* MnSb₄O₆Cl₂ (P2₁2₁2₁): ML-r2SCAN+U effective mass of holes 15.7 m_e
* Sr₂WS₅ (I4mm): ML-r2SCAN+rVV10 effective mass of holes 0.78 m_e
* MgAl₂GeO₆ (C2/c): ML-r2SCAN effective mass of holes 3.07 m_e
* Sb₂S₇Cl₈ (P1̄): ML-r2SCAN+rVV10 effective mass of holes 6.1 m_e
* Ba₂NdRuO₆ (Fm3̄m): ML-r2SCAN effective mass of holes 2.60 m_e
* GeSb2Se4 (R3m): ML-r2SCAN effective mass of holes 0.254 m_e
* CsB₄C₂N₃ (C2/c): ML-r2SCAN effective mass of holes 0.85 m_e
* K₄Ag₂AsSb (P4̄m2): ML-r2SCAN effective mass of holes 2.37 m_e